Surrogate-model predictions

## β-Si3N4, vacant N site and In occupying one Si site on neighbouring sites
surrogate HSE06 results
remark: shallow levels aren't counted
ε(0/-1) − E_V: 3.43 eV

## sapphire (Al2O3), Sr on Al's site next to Zn on Al's site
surrogate HSE06 results
remark: shallow levels aren't counted
thermodynamic charge transition level (-1/-2) from the valence band: 1.99 eV

## fluorite CeO2, P-on-O substitution adjacent to substitutional W on the Ce site
ML-predicted HSE06 results
remark: shallow levels aren't counted
E(0/-1) − E_VBM: 3.19 eV

## cubic BN, Cu on the B sublattice immediately neighbouring C on the B sublattice
estimated HSE06 results
remark: shallow levels aren't counted
0/-1 charge-state transition energy above the VBM: 2.43 eV

## bixbyite In2O3, complex of a Te atom occupying an O site and an extra, interstitial F atom
ML-predicted HSE06 results
remark: shallow levels aren't counted
+3/+1 ionization level above the VBM: 1.05 eV

## hexagonal GaN, Ca atom occupying a Ga site next to a Sc atom occupying a Ga site
ML-predicted HSE06 results
remark: shallow levels aren't counted
0/-1 level, VBM-referenced: 0.52 eV

## HfO2 (space group Pca21), C substituting for O paired with Te in place of one O atom
ML-predicted HSE06 results
remark: shallow levels aren't counted
transition level for +6/+4 relative to the VBM: 2.54 eV

## monoclinic ZrO2, missing Zr atom paired with a Be interstitial
estimated HSE06 results
remark: shallow levels aren't counted
transition level above valence band (+2/+1): 1.09 eV

## zircon, ZrSiO4, Cl at a site normally held by O next to a single Li atom replacing Si
ML-predicted HSE06 results
remark: shallow levels aren't counted
ε(+2/+1) referenced to the valence band edge: 0.87 eV

## HfSiO4 (space group I41/amd), strontium atom occupying a silicon site next to a chlorine interstitial
ML-HSE06 results
remark: shallow levels aren't counted
0/-1 level, VBM-referenced: 1.94 eV

## cubic Sc2O3 (space group Ia-3), nearest-neighbor pair of a C_i interstitial and a zirconium atom occupying a scandium site
surrogate HSE06 results
remark: shallow levels aren't counted
ε(+3/+2) above the valence band maximum: 2.61 eV

## zinc-blende GaAs, nearest-neighbour configuration of Mg substituting for Ga and one Mg atom in place of a host Ga atom
ML-predicted HSE06 results
remark: shallow levels aren't counted
transition level above valence band (-1/-2): 0.27 eV

## InGaZnO4 (space group P2/m), calcium replacing a gallium atom next to substitutional silicon on the oxygen sublattice, an ordered alloy
surrogate HSE06 results
remark: shallow levels aren't counted
transition level above valence band (+1/0): 2.42 eV

## germanium, B on Ge's site next to interstitial Be
ML-predicted HSE06 results
remark: shallow levels aren't counted
ε(+1/-1) above the valence band maximum: 0.56 eV

## α-quartz SiO2 (space group P3221), single Ge atom replacing Si adjacent to the As-on-O substitution
ML-predicted HSE06 results
remark: shallow levels aren't counted
+2/+1 level relative to the VBM: 1.42 eV

## bulk 2H-WS2, Li interstitial beside a Ge_W substitution
ML-HSE06 results
remark: shallow levels aren't counted
0/-1 ionization level above the VBM: 0.12 eV

## MgO (space group Fm-3m), complex of substitutional Al on the Mg sublattice and Fe at a Mg site
ML-HSE06 results
remark: shallow levels aren't counted
transition level above valence band (+3/+2): 0.21 eV

## rutile SnO2, C replacing a Sn atom next to Hf on the Sn site
ML-estimated HSE06 results
remark: shallow levels aren't counted
position of the +2/+1 level above the VBM: 0.21 eV

## rutile TiO2, 1NN complex of Na at a site normally held by Ti with a single In atom replacing Ti
surrogate HSE06 results
remark: shallow levels aren't counted
energy of the -1/-2 transition above the valence band top: 0.52 eV

## zinc-blende InP, nearest-neighbour pair of a single Cu atom replacing In and one Sn atom in place of a host In atom
estimated HSE06 results
remark: shallow levels aren't counted
0/-1 charge-state transition energy above the VBM: 0.28 eV

## c-Si, complex of interstitial O and a single Mn interstitial at nearest-neighbour separation
ML-estimated HSE06 results
remark: shallow levels aren't counted
E(+2/+1) − E_VBM: 0.2 eV

## wurtzite ZnO, C_O substitutional defect as a nearest neighbour of interstitial F
ML-estimated HSE06 results
remark: shallow levels aren't counted
transition level above valence band (+5/+3): 0.27 eV

## wurtzite BeO, single Ag atom replacing Be directly beside one Mg atom in place of a host Be atom
ML-estimated HSE06 results
remark: shallow levels aren't counted
energy of the -1/-3 transition above the valence band top: 9.14 eV

## diamond (C), Sn substituting for C paired with a Na interstitial
ML-HSE06 results
remark: shallow levels aren't counted
location of ε(+1/-1) above the valence band edge: 5.09 eV

## zinc-blende SiC, scandium substituting for silicon next to an oxygen atom at an interstitial site
estimated HSE06 results
remark: shallow levels aren't counted
ε(0/-1) above the valence band maximum: 1.06 eV

## beta-Ga2O3, single Se atom replacing O as a nearest neighbour of the F-on-O substitution
ML-predicted HSE06 results
remark: shallow levels aren't counted
+3/+1 charge-state transition energy above the VBM: 1.09 eV

## Hf0.5Zr0.5O2 in hafnia's polar orthorhombic form, with Hf and Zr in alternate (001) planes, nearest-neighbour pair of the V_Hf defect and the In_Zr substitutional defect
ML-estimated HSE06 results
remark: shallow levels aren't counted
location of ε(+1/0) above the valence band edge: 0.74 eV

## rhombohedral LaAlO3, first-neighbour pair formed by one C atom in an interstitial position and one C atom in place of a host La atom
ML-estimated HSE06 results
remark: shallow levels aren't counted
(+3/+1) level measured from the valence band maximum: 2.56 eV

## zinc-blende SiGe (space group F-43m), K_i-K_i complex, an ordered alloy
ML-estimated HSE06 results
remark: shallow levels aren't counted
transition level for +2/0 relative to the VBM: 1 eV

## hexagonal La2O3, complex of the Si-on-La substitution and the C-on-La substitution at nearest-neighbour separation
ML-HSE06 results
remark: shallow levels aren't counted
+3/+2 thermodynamic level (from VBM): 0.67 eV

## zinc-blende GaP, nearest-neighbour configuration of the P vacancy and Mg substituting for Ga
ML-predicted HSE06 results
remark: shallow levels aren't counted
location of ε(0/-1) above the valence band edge: 1.49 eV

## orthorhombic Si2N2O, W_Si-V_N pair
ML-predicted HSE06 results
remark: shallow levels aren't counted
transition level above valence band (+2/+1): 1.15 eV